Within ML-r2SCAN, Sn2 Sr1 Zn3 in Pmc21 is found to have an average acoustic velocity of 2.13 km s⁻¹.
Within ML-r2SCAN+rVV10, I1 K5 Se2 in I4/mcm is found to have an average acoustic velocity of 2.10 km s⁻¹.
Within ML-r2SCAN, La1 Pd1 Tl4 Zn2 in R-3m is found to have an average acoustic velocity of 1.43 km s⁻¹.
Co1 Pt5 in Cmmm was studied in ML-r2SCAN, where its average acoustic velocity equals 2.41 km s⁻¹.
Within ML-r2SCAN, Cu4 Sc1 Si7 U2 Y3 in P-1 is found to have an average acoustic velocity of 3.54 km s⁻¹.
Al1 Ba1 Mg1 Sr1 in F-43m was studied in ML-r2SCAN, where its average acoustic velocity equals 2.43 km s⁻¹.
Within ML-r2SCAN, Au1 Mg3 Ta8 in R3m is found to have an average acoustic velocity of 2.20 km s⁻¹.
Within ML-r2SCAN, Ge1 In2 Mg1 N4 in I-42m is found to have an average acoustic velocity of 3.92 km s⁻¹.
As2 Au2 Sc1 in P4/nmm was studied in ML-r2SCAN, where its average acoustic velocity equals 1.52 km s⁻¹.
Within ML-r2SCAN, Sb6I8Cl4O39 in P21 is found to have an average acoustic velocity of 2.31 km s⁻¹.
Hf2 Mg1 Pd1 in P4/mmm was studied in ML-r2SCAN, where its average acoustic velocity equals 2.29 km s⁻¹.
Cd1 Te4 Y2 in Fd-3m was studied in ML-r2SCAN+rVV10, where its average acoustic velocity equals 1.85 km s⁻¹.
Within ML-r2SCAN, Ca1 Ni2 Si4 Y1 in Amm2 is found to have an average acoustic velocity of 4.23 km s⁻¹.
B1 Ni1 Sc1 in P4/nmm was studied in ML-r2SCAN+rVV10, where its average acoustic velocity equals 4.57 km s⁻¹.
Ga3 Ge2 Ni3 Rh5 Sn1 in R-3m was studied in ML-r2SCAN, where its average acoustic velocity equals 2.56 km s⁻¹.
Within ML-r2SCAN, Cs2 F12 Ti1 Zn3 in P21/c is found to have an average acoustic velocity of 2.44 km s⁻¹.
Cu1 Ho1 Si1 in P63/mmc was studied in ML-r2SCAN, where its average acoustic velocity equals 3.17 km s⁻¹.
Within ML-r2SCAN+rVV10, La3Ga3P8 in R-3 is found to have an average acoustic velocity of 3.31 km s⁻¹.
SrPdAl6 in P4/mmm was studied in ML-r2SCAN, where its average acoustic velocity equals 3.86 km s⁻¹.
NiGa2Al6 in P-62m was studied in ML-r2SCAN, where its average acoustic velocity equals 3.78 km s⁻¹.
As2 Mn3 O12 Si3 in P-1 was studied in ML-r2SCAN+U, where its average acoustic velocity equals 3.49 km s⁻¹.
S2 Sb3 Sc6 Se1 in C2/m was studied in ML-r2SCAN, where its average acoustic velocity equals 3.57 km s⁻¹.
C14H18Br2N2Pd in P-1 was studied in ML-r2SCAN+rVV10, where its average acoustic velocity equals 1.74 km s⁻¹.
Within ML-r2SCAN+rVV10, As4 Ca1 Hf1 Ho2 in P-6 is found to have an average acoustic velocity of 2.97 km s⁻¹.